Learned estimates of DFT results (not first-principles results).

We ran ML-DFT (PBEsol) on MoOs7 (space group Fm-3m) and found that its bulk resistivity at room temperature is 8.2 micro-ohm cm.

When Fe2As/β-Ga2O3 (100) is calculated with ML-r2SCAN with HSE06 band edges (remark: this method failed a lab check), the electron injection barrier is 0.89 eV.

When FeP2O3Br2 (space group C2/m) is calculated with ML-r2SCAN+U+rVV10, the formation enthalpy is -1.33 eV per atom.

We ran an ML model of the study of adsorption in HSE06+D4 (starting from r2SCAN's structures) on the (001) surface of Cu5Sb12 (space group P4/mmm) and found that its adsorption energy ΔE_H calculated with HSE06+D4 is 0.33 eV.

When amorphous Sb11Ge3Te37Se49 is calculated with ML-r2SCAN+D3 (remark: a learned potential made the glass), the estimated band gap (tail states excluded) is 1.06 eV.

We ran ML-r2SCAN meta-GGA on a dilute Pt dopant in Ti (space group P6_3/mmc) and found that its solution enthalpy referenced to the pure solute element is -1.80 eV.

We ran ML-r2SCAN+rVV10 on monolayer MoTe2 supported on VTe2 and found that its unrelaxed interfacial cleavage energy is 0.31 J m⁻².

We ran ML-r2SCAN+rVV10 on the Li2Th(OH)6 homobilayer (remark: this method failed a lab check) and found that its W_sep is 0.530 J m⁻².

We ran ML-r2SCAN meta-GGA on a-HfO2 with a La3Zr metal gate (remark: a learned potential made the glass) and found that its work of separation with slabs frozen at the interface geometry is 3.18 J m⁻².

When Cu2SnTe3 (121) (Imm2) covered by Ga2O3 (0001) (R-3c) is calculated with ML-r2SCAN+rVV10 (remark: this method failed a lab check), the ideal work of separation is 0.64 J m⁻².

When monolayer SnO supported on Pt (111) is calculated with ML-r2SCAN+rVV10, the unrelaxed interfacial cleavage energy is 2.43 J m⁻².

When Mg (111) (Fm-3m) covered by Mn2Au (001) (I4/mmm), coincidence cell 2 is calculated with ML-r2SCAN+rVV10 (remark: this method failed a lab check), the ideal work of separation is 2.48 J m⁻².

When amorphous ZnSiNbBOx (Zn:Si:Nb:B = 50:31:13:6) is calculated with ML-r2SCAN with HSE06's shift (remark: a learned potential made the glass; this method failed a lab check), the estimated optical band gap (Tauc) is 4.41 eV.

We ran ML-r2SCAN+rVV10 on a (100)-oriented Rb2PtSe2 surface (space group Immm) and found that its specific surface energy is 0.52 J m⁻².

When GaAl4As5 (space group Imm2) is calculated with ML-r2SCAN+rVV10, the estimated bandgap is 1.72 eV.

We ran ML-r2SCAN meta-GGA on MnSi/InP (110) and found that its interfacial energy σ is 2.03 J m⁻².

We ran ML-r2SCAN+rVV10 on a Pb (111)/BaWO4 (001) stack (remark: this method failed a lab check) and found that its ideal work of separation is 0.33 J m⁻².

We ran ML-r2SCAN+rVV10 on LiAg3Se2 (space group P2_1) and found that its bulk modulus is 54 GPa.

We ran ML-r2SCAN meta-GGA on BaRa10Mg2 (space group Fmmm) and found that its formation enthalpy is 0.03 eV per atom.

We ran ML-HSE06 + SOC on Si0.0625Ge0.9375/Si0.5625Ge0.4375 on Ge(110) (remark: this method failed a lab check) and found that its conduction band lineup (Si0.5625Ge0.4375 measured from Si0.0625Ge0.9375) is -0.17 eV.

We ran ML-r2SCAN+rVV10 with HSE06 band edges on Nd2O2Se (0001) (P-3m1) deposited on InP (110) (F-43m) (remark: 4f levels left out) and found that its valence band lineup (Nd2O2Se measured from InP) is -0.28 eV.

We ran ML-HSE06 + SOC on In0.125Al0.5625Ga0.3125N/In0.0625Al0.8125Ga0.125N on ZnO(0001) (remark: this method failed a lab check) and found that its valence band lineup (In0.125Al0.5625Ga0.3125N measured from In0.0625Al0.8125Ga0.125N) is 0.15 eV.

We ran ML-r2SCAN+rVV10 with HSE06 band edges on Se on As's site in Sr3Si2As4 (space group C2/c) (in the growth that favours it most) (remark: further charges may be stable) and found that its formation energy ΔE_f with the Fermi level at the center of the bandgap is 0.63 eV.

We ran ML-r2SCAN meta-GGA on a neutral vacancy on the Cu sublattice in HfPd9Cu2 (space group P4/mmm) (Cu-rich) and found that its formation enthalpy is 1.24 eV.